Xe(110)/Lu2Ti2O7(110) by ML-r²SCAN+rVV10 (remark: this method failed a lab check) => W_sep 0.2 J/m²
SnO2 (#136), nitrogen replacing oxygen (NO) by ML-DFT-HSE06 (remark: further charges may be stable) => acceptor ionization energy (0/1-) 2.5 eV
Co5YP2 (#71) by ML-DFT-r2SCAN => estimated band gap 0.0 eV
Tc in contact with a-HfSiO4 by ML-DFT-r2SCAN (remark: a learned potential made the glass; this method failed a lab check) => Φm,eff 4.3 eV
TiPtGe(100) covered by TaBO4(110) by ML-r²SCAN+rVV10 with HSE06 band edges => valence band offset ΔEv (positive if lower in TiPtGe) -3.9 eV
Cs2O(10-14)/InGaZnO4(11-20) by ML-r²SCAN+rVV10 (remark: this method failed a lab check) => W_sep 1.3 J/m²
Al6Pd3Sr2 (#63) by ML-HSEsol => formation energy -0.7 eV/atom
Cu4Sc7CaAs5 (#136) by ML-DFT-r2SCAN => shear modulus of elasticity 55 GPa
Ta2Sr2O5N (#123) by ML-DFT-HSE06 => estimated band gap 0.0 eV
a-SiO2/a-HfO2 heterostructure with a ternary oxide interlayer of 50 cation% Ba and 50 cation% Tl by ML-DFT-r2SCAN (remark: a learned potential made the glass; this method failed a lab check; the HfO2 is largely crystalline) => change in threshold voltage -1.28 V
1L-WS2 contacted by Sc(0001) by ML-r²SCAN+rVV10 => work of separation without relaxation 2.0 J/m²
amorphous Mg71Te29 by ML-r²SCAN+rVV10 (remark: a learned potential made the glass) => density 3.1 g/cm³
Sn3Ta5O15 (Cm) by ML-DFT-HSE06 => estimated band gap 0.1 eV
SnTiGe2Se6(10-11) slab (#146), from the bulk band edges by ML-r²SCAN+rVV10 => ionization energy 5.3 eV
CsCuThTe3 (Cmcm), Te vacancy by ML-r²SCAN with HSE06 band edges (remark: further charges may be stable) => (1+/0) level relative to the valence band maximum 1.0 eV
AlCd2CuS4 (#121), cadmium-site vacancy (VCd), in the growth limit that most favours this defect by ML-r²SCAN with HSE06 band edges (remark: further charges may be stable) => defect formation energy at mid-gap 0.9 eV
TaYLa2O7 (#63) by ML-r²SCANh (remark: without LO-TO splitting) => ω_max(Γ) 827 cm^-1
HgB2H5C3S3Br2 (#2) by ML-r²SCAN+rVV10 => formation energy -0.2 eV/atom
amorphous Ti74Mo9N17 by ML-DFT-r2SCAN (remark: a learned potential made the glass; the modulus is about 15% above a fully relaxed glass's) => tensile modulus 135 GPa
VPd3–AlGaN2(0001) interface by ML-r²SCAN with HSE06 band edges (remark: this method failed a lab check) => Ec − EF at the interface 1.9 eV
C22H24O4S2 (#19) by ML-r²SCAN+rVV10 => estimated band gap 3.7 eV
ordered ZnS0.5Se0.5 (#115), antisite sulfur on the zinc sublattice (SZn) by ML-DFT-HSE06 (remark: further charges may be stable) => (1+/0) level relative to the valence band maximum 0.5 eV
TiCaLi2O4 (#62) by ML-DFT-r2SCAN (remark: without LO-TO splitting) => ω_max(Γ) 834 cm^-1
AuRhPd (#12) by ML-DFT-r2SCAN => plasma frequency ωp 4.8 eV